Within ML-r2SCAN+rVV10, a (211) slab of Hf1 O1 Ti3 (No. 221) is found to have an electron work function of 3.60 eV.
A (100) slab of Al2 Ga3 Hf9 N5 Zn6 (No. 221) was studied in ML-DFT (r2SCAN), where its electron work function equals 3.88 eV.
Within ML-r2SCAN+rVV10, a (111) slab of Ga3 Pd1 Rh1 Sb3 (No. 132) is found to have an electron work function of 4.50 eV.
A (100) slab of N1 Tc2 Zr4 (No. 227) was studied in ML-DFT (r2SCAN), where its electron work function equals 3.43 eV.
Within ML-DFT (r2SCAN), a (103) slab of Ac1 Gd2 O2 (No. 139) is found to have an electron work function of 2.79 eV.
Within ML-DFT (r2SCAN), a (131) slab of O7 Pb1 Pd2 Ru2 (No. 12) is found to have an electron work function of 4.94 eV.
A (01-16) slab of Ba1 Ga2 H2 (No. 164) was studied in ML-DFT (r2SCAN), where its electron work function equals 3.30 eV.
A (201) slab of Ce2 Mg4 Ni3 Np2 Si9 (No. 129) was studied in ML-DFT (r2SCAN), where its electron work function equals 3.76 eV.